At the ML-r2SCAN+rVV10 with HSE06 band edges level, a SrBi2O4(100) (C2/m)/Bi2O2Se(103) (I4/mmm) heterostructure, lattice match 3 shows a VBO (SrBi2O4 − Bi2O2Se) of -0.7 eV.

According to ML-r2SCAN+rVV10 with HSE06 band edges, a PbSe(100) (Fm-3m)/ZnPdF6(0001) (R-3) heterostructure has a VBO (PbSe − ZnPdF6) of 3.4 eV.

According to ML-r2SCAN+rVV10 with HSE06 band edges, a CdZnTe2(112) (P-4m2) [zincblende (110)]/MoTe2(0001) (P63/mmc) heterostructure, lattice match 2 has a VBO (CdZnTe2 − MoTe2) of -0.2 eV.

At the ML-r2SCAN+rVV10 with HSE06 band edges level, a TmN(100) (Fm-3m)/LaOBr(001) (P4/nmm) heterostructure (remark: 4f levels left out) shows a VBO (TmN − LaOBr) of 4.0 eV.

According to ML-r2SCAN+rVV10 with HSE06 band edges, F-43m CdS(100) on I-42d ZnSnAs2(110) has a VBO (CdS − ZnSnAs2) of -1.3 eV.

At the ML-r2SCAN+rVV10 with HSE06 band edges level, Fm-3m BaTe(100) on P63/mmc MoSe2(0001) shows a VBO (BaTe − MoSe2) of 0.6 eV.

According to ML-r2SCAN+rVV10 with HSE06 band edges, a MgF2(100) (P42/mnm)/Ge3N4(10-10) (P31c) heterostructure has a VBO (MgF2 − Ge3N4) of -4.4 eV.

According to ML-r2SCAN+rVV10 with HSE06 band edges, a CaSnO3(0001) (R-3)/SnO2(100) (P42/mnm) heterostructure, lattice match 4 has a VBO (CaSnO3 − SnO2) of 2.4 eV.

According to ML-r2SCAN+rVV10 with HSE06 band edges, a BP(110) (F-43m)/Al2O3(01-12) (R-3c) heterostructure has a VBO (BP − Al2O3) of 4.4 eV.

At the ML-r2SCAN+rVV10 with HSE06 band edges level, a HfS2(0001) (P-3m1)/CaF2(110) (Fm-3m) heterostructure shows a VBO (HfS2 − CaF2) of 2.0 eV.

According to ML-r2SCAN+rVV10 with HSE06 band edges, a NbRuSb(110) (F-43m)/Y3TaO7(100) (C2221) heterostructure has a VBO (NbRuSb − Y3TaO7) of 3.2 eV.

According to ML-r2SCAN+rVV10 with HSE06 band edges, a Ca2SnO4(101) (Pbam)/GeO2(100) (P42/mnm) heterostructure, lattice match 2 has a VBO (Ca2SnO4 − GeO2) of 1.1 eV.